Within ML-r2SCAN+U, CsFeO2 (I-42d) (remark: without LO-TO splitting) is found to have a highest phonon wavenumber at q = 0 (without LO–TO splitting) of 724 cm^-1.

Within ML-r2SCAN+rVV10, Nb2CoS5 (P6_3/mmc) (remark: without LO-TO splitting) is found to have a highest phonon wavenumber at q = 0 (without LO–TO splitting) of 415 cm^-1.

Within ML-r²SCAN, Ca4B6O13 (I-43m) (remark: without LO-TO splitting) is found to have a highest phonon wavenumber at q = 0 (without LO–TO splitting) of 1201 cm^-1.

Cs3AlV2Pb3Se12 (P-1) was studied in ML-r2SCAN+rVV10 (remark: without LO-TO splitting), where its highest phonon wavenumber at q = 0 (without LO–TO splitting) equals 407 cm^-1.

Cs2KGa3F12 (R-3m) was studied in ML-r²SCAN (remark: without LO-TO splitting), where its highest phonon wavenumber at q = 0 (without LO–TO splitting) equals 611 cm^-1.

Within ML-r²SCAN, In4Si2O (I4/mmm) (remark: without LO-TO splitting) is found to have a highest phonon wavenumber at q = 0 (without LO–TO splitting) of 412 cm^-1.

Within ML-r2SCAN+U, Rb2NbF6 (P-3m1) (remark: without LO-TO splitting) is found to have a highest phonon wavenumber at q = 0 (without LO–TO splitting) of 583 cm^-1.

HgMg3O4 (Pmn2_1) was studied in ML-r²SCAN (remark: without LO-TO splitting), where its highest phonon wavenumber at q = 0 (without LO–TO splitting) equals 584 cm^-1.

Within ML-r2SCAN+rVV10, CrNO2F5 (Cmcm) (remark: without LO-TO splitting) is found to have a highest phonon wavenumber at q = 0 (without LO–TO splitting) of 2051 cm^-1.

RbWSbO6 (P4_122) was studied in ML-r²SCAN (remark: without LO-TO splitting), where its highest phonon wavenumber at q = 0 (without LO–TO splitting) equals 935 cm^-1.

RbLiZrS3 (P2_1/m) was studied in ML-r2SCAN+rVV10 (remark: without LO-TO splitting), where its highest phonon wavenumber at q = 0 (without LO–TO splitting) equals 426 cm^-1.

Within ML-r2SCAN+rVV10, In3TaTe4 (I-43m) (remark: without LO-TO splitting) is found to have a highest phonon wavenumber at q = 0 (without LO–TO splitting) of 209 cm^-1.

Mn3V6Fe17Co3O46 (P2_12_12_1) was studied in ML-r2SCAN+U (remark: without LO-TO splitting), where its highest phonon wavenumber at q = 0 (without LO–TO splitting) equals 824 cm^-1.

Nd6N3S4Br (Pnma) was studied in ML-r2SCAN+rVV10 (remark: without LO-TO splitting), where its highest phonon wavenumber at q = 0 (without LO–TO splitting) equals 632 cm^-1.

Within ML-r²SCAN, CaTi3O7 (Pnma) (remark: without LO-TO splitting) is found to have a highest phonon wavenumber at q = 0 (without LO–TO splitting) of 992 cm^-1.

SrCa3SiSn3P8 (Pbca) was studied in ML-HSEsol (remark: without LO-TO splitting), where its highest phonon wavenumber at q = 0 (without LO–TO splitting) equals 490 cm^-1.

Ba2Na9In3Ga4As10 (Ibam) was studied in ML-HSEsol (remark: without LO-TO splitting), where its highest phonon wavenumber at q = 0 (without LO–TO splitting) equals 265 cm^-1.

La2Al2SiGeP2 (Cmme) was studied in ML-r²SCAN (remark: without LO-TO splitting), where its highest phonon wavenumber at q = 0 (without LO–TO splitting) equals 413 cm^-1.

Within ML-r²SCAN, SrGe(PO4)2 (C2/m) (remark: without LO-TO splitting) is found to have a highest phonon wavenumber at q = 0 (without LO–TO splitting) of 1207 cm^-1.

Within ML-r2SCAN+U, Rb2FeF4 (I4/mmm) (remark: without LO-TO splitting) is found to have a highest phonon wavenumber at q = 0 (without LO–TO splitting) of 391 cm^-1.

Within ML-r2SCAN0, NaHg2F5 (Cmcm) (remark: without LO-TO splitting) is found to have a highest phonon wavenumber at q = 0 (without LO–TO splitting) of 454 cm^-1.

TiSeS (Ima2) was studied in ML-r2SCAN+rVV10 (remark: without LO-TO splitting), where its highest phonon wavenumber at q = 0 (without LO–TO splitting) equals 366 cm^-1.

Sr3Li2Mg3Cd2Sb10 (P-62m) was studied in ML-r2SCAN+rVV10 (remark: without LO-TO splitting), where its highest phonon wavenumber at q = 0 (without LO–TO splitting) equals 301 cm^-1.

Sc7U4CrBi4O32 (Cmmm) was studied in ML-r²SCAN (remark: without LO-TO splitting), where its highest phonon wavenumber at q = 0 (without LO–TO splitting) equals 780 cm^-1.

ZnSnSeO6 (P321) was studied in ML-r²SCAN (remark: without LO-TO splitting), where its highest phonon wavenumber at q = 0 (without LO–TO splitting) equals 777 cm^-1.

Within ML-r2SCAN+U, FeScO3 (P2_1/m) (remark: without LO-TO splitting) is found to have a highest phonon wavenumber at q = 0 (without LO–TO splitting) of 723 cm^-1.

Y2PtGa8 (P4/mmm) was studied in ML-r²SCAN (remark: without LO-TO splitting), where its highest phonon wavenumber at q = 0 (without LO–TO splitting) equals 223 cm^-1.

SrSn(AsS4)2 (C2/m) was studied in ML-HSE (remark: without LO-TO splitting), where its highest phonon wavenumber at q = 0 (without LO–TO splitting) equals 460 cm^-1.

NaLi2YCo2O6 (P-1) was studied in ML-r²SCAN (remark: without LO-TO splitting), where its highest phonon wavenumber at q = 0 (without LO–TO splitting) equals 647 cm^-1.

Within ML-r²SCAN, Y3SbO7 (C2221) (remark: without LO-TO splitting) is found to have a highest phonon wavenumber at q = 0 (without LO–TO splitting) of 822 cm^-1.

weberite-type Na2Te2O7 was studied in ML-r2SCANh (remark: without LO-TO splitting), where its highest phonon wavenumber at q = 0 (without LO–TO splitting) equals 877 cm^-1.

Ra2SrTi6O15 (C2) was studied in ML-r²SCAN (remark: without LO-TO splitting), where its highest phonon wavenumber at q = 0 (without LO–TO splitting) equals 854 cm^-1.